Estimates for ideal, clean interfaces

surrogate r²SCAN+rVV10 run on hexagonal AuSn(10-11) on top of cubic NbO(110) finished: interfacial work of separation = 2 J m-2
surrogate r²SCAN+rVV10 run on tetragonal ZrSiSe(001) on top of cubic C(110) (remark: this method failed a lab check: work of separation) finished: interfacial work of separation = 1.2 J m-2
surrogate r²SCAN+rVV10 run on cubic TbTe(100) on top of hexagonal LiPd(10-10) finished: interfacial work of separation = 1.9 J m-2
surrogate r²SCAN+rVV10 run on P63/mmc Ru(10-10) on I4/mcm Ta2Ni(110) finished: interfacial work of separation = 6.7 J m-2
surrogate r²SCAN+rVV10 run on P63/mmc AgAlO2(10-10) on I-42d CdSiAs2(101) finished: interfacial work of separation = 0.6 J m-2
surrogate r²SCAN+rVV10 run on hexagonal Ti5Si3(10-11) on top of orthorhombic ScGe(010) finished: interfacial work of separation = 2.7 J m-2
surrogate r²SCAN+rVV10 run on cubic Al(100) on top of tetragonal Gd2BiO2(101) finished: interfacial work of separation = 1 J m-2
surrogate r²SCAN+rVV10 run on Ir(001)/BaF2(111) interface (remark: this method failed a lab check: a work of adhesion's change between two substrates) finished: interfacial work of separation = 0.7 J m-2
surrogate r²SCAN+rVV10 run on orthorhombic YF3(010) on top of rhombohedral RbNdSe2(10-14) finished: interfacial work of separation = 0.5 J m-2
surrogate r²SCAN+rVV10 run on tetragonal Mn3Ga(001) on top of tetragonal YSi2(101) finished: interfacial work of separation = 3 J m-2
surrogate r²SCAN+rVV10 run on cubic Pd3Sn(100) on top of W(110) (Im-3m) finished: interfacial work of separation = 4.8 J m-2
surrogate r²SCAN+rVV10 run on P21/c MoO2(010) on Fm-3m ErAs(100) finished: interfacial work of separation = 1.3 J m-2